Surrogate-model predictions

When body-centered tetragonal In(110)/trigonal Pd3P2S8(0001) is calculated with surrogate r2SCAN+rVV10 (remark: this method failed a lab check: work of separation), the ideal work of separation (W_sep) is 0.19 J m-2. When Li(110) on TaN-ended TaN(11−21) (ε-TaN structure) is calculated with surrogate r2SCAN+rVV10 (remark: this method has passed no lab check, and failed one on pairs that react), the separation work is 2.18 J m-2. We ran surrogate r2SCAN+rVV10 on cubic RbCl(100)/tetragonal CaMoO4(001) and found that its ideal work of separation (W_sep) is 0.31 J m-2. When rhombohedral As(0001)/cubic BAs(111)A is calculated with surrogate r2SCAN+rVV10 (remark: this method failed a lab check: work of separation), the ideal work of separation (W_sep) is 1.3 J m-2. We ran surrogate r2SCAN+rVV10 on R-3m CdCl2(0001) on C2/m Y2Si2O7(110) and found that its ideal work of separation (W_sep) is 0.46 J m-2. When tetragonal InBi(001)/cubic LaS(100) is calculated with surrogate r2SCAN+rVV10, the ideal work of separation (W_sep) is 0.76 J m-2. We ran surrogate r2SCAN+rVV10 on cubic CoSi(100)/TiO2(110) (P42/mnm) (remark: this method failed a lab check: work of separation) and found that its ideal work of separation (W_sep) is 1.21 J m-2. We ran surrogate r2SCAN+rVV10 on trigonal Ge2As2Te5(0001)/hexagonal Sc2O2S(0001) and found that its ideal work of separation (W_sep) is 0.25 J m-2. When rhombohedral SrSn2As2(0001)/cubic MgS(100) is calculated with surrogate r2SCAN+rVV10 (remark: this method failed a lab check: work of separation), the ideal work of separation (W_sep) is 0.37 J m-2. When P6/mmm ThIr5(0001) on F-43m CdTe(111)A is calculated with surrogate r2SCAN+rVV10 (remark: this method failed a lab check: work of separation), the ideal work of separation (W_sep) is 2.16 J m-2. We ran surrogate r2SCAN+rVV10 on hexagonal NbSe2(0001)/rhombohedral KYS2(10-14) (remark: this method failed a lab check: work of separation) and found that its ideal work of separation (W_sep) is 0.41 J m-2. We ran surrogate r2SCAN+rVV10 on Fm-3m Na2Se(110) on P42/mnm SnO2(100) and found that its ideal work of separation (W_sep) is 0.96 J m-2. When NaCl-type ErAs(100)/cubic ZnSe(110) is calculated with surrogate r2SCAN+rVV10 (remark: this method failed a lab check: work of separation), the ideal work of separation (W_sep) is 0.6 J m-2. When pyrite-type PtAs2(100)/cubic InAs(100) is calculated with surrogate r2SCAN+rVV10, the ideal work of separation (W_sep) is 1.28 J m-2. When α-MoB(001)/hexagonal MgTe(10-10) is calculated with surrogate r2SCAN+rVV10 (remark: this method failed a lab check: work of separation), the ideal work of separation (W_sep) is 0.95 J m-2. When MAX-phase Ti2GaN(10-10)/hexagonal LaCu2(10-11) is calculated with surrogate r2SCAN+rVV10, the ideal work of separation (W_sep) is 1.54 J m-2. When P6222 TaGe2(10-10) on P213 RuSi(100) is calculated with surrogate r2SCAN+rVV10 (remark: this method failed a lab check: work of separation), the ideal work of separation (W_sep) is 3.36 J m-2. When hexagonal Dy(0001)/rhombohedral KSmS2(10-14) is calculated with surrogate r2SCAN+rVV10 (remark: this method failed a lab check: work of separation), the ideal work of separation (W_sep) is 1.24 J m-2. We ran surrogate r2SCAN+rVV10 on fcc Co(100)/hexagonal ZnS(10-10) [4H polytype] (remark: this method failed a lab check: work of separation) and found that its ideal work of separation (W_sep) is 1.46 J m-2. We ran surrogate r2SCAN+rVV10 on P42/mnm MoO2(001) on I4/m Nb5Se4(100) and found that its ideal work of separation (W_sep) is 0.84 J m-2. When orthorhombic Cu3Sn(100)/hcp Os(10-11) is calculated with surrogate r2SCAN+rVV10, the ideal work of separation (W_sep) is 4.45 J m-2. When cubic BeSe(100)/tetragonal PtS(101) is calculated with surrogate r2SCAN+rVV10, the ideal work of separation (W_sep) is 1.08 J m-2. We ran surrogate r2SCAN+rVV10 on SrF2(111) with a Pt3Sn(111) overlayer (remark: this method failed a lab check: a work of adhesion's change between two substrates) and found that its separation work is 0.46 J m-2. We ran surrogate r2SCAN+rVV10 on cubic TiRu(110)/cubic Bi2Sn2O7(110) (remark: this method failed a lab check: work of separation) and found that its ideal work of separation (W_sep) is 2.52 J m-2. When P63/mmc Re(0001) on I4/mmm Ba2HfS4(001) is calculated with surrogate r2SCAN+rVV10 (remark: this method failed a lab check: work of separation), the ideal work of separation (W_sep) is 1.46 J m-2. When orthorhombic NbB(010)/tetragonal W5Si3(100) is calculated with surrogate r2SCAN+rVV10, the ideal work of separation (W_sep) is 3.26 J m-2. When antifluorite K2Te(111)/SiO2(101) (I-42d) is calculated with surrogate r2SCAN+rVV10, the ideal work of separation (W_sep) is 0.75 J m-2. We ran surrogate r2SCAN+rVV10 on orthorhombic Nb3B4(001)/α-Ta(110) and found that its ideal work of separation (W_sep) is 4.52 J m-2. When CaWO4(112) with a TiAl(101) overlayer is calculated with surrogate r2SCAN+rVV10 (remark: this method failed a lab check: a work of adhesion's change between two substrates), the separation work is 1.46 J m-2. When triclinic Bi4O7(010)/cubic Mg2Ge(111) is calculated with surrogate r2SCAN+rVV10, the ideal work of separation (W_sep) is 0.97 J m-2. When antifluorite Ir2P(110)/tetragonal Cu2CdGeSe4(001) is calculated with surrogate r2SCAN+rVV10 (remark: this method failed a lab check: work of separation), the ideal work of separation (W_sep) is 1.29 J m-2. We ran surrogate r2SCAN+rVV10 on γ′-Cu3Al(001)/cubic Pd3Sn(111) and found that its ideal work of separation (W_sep) is 2.94 J m-2.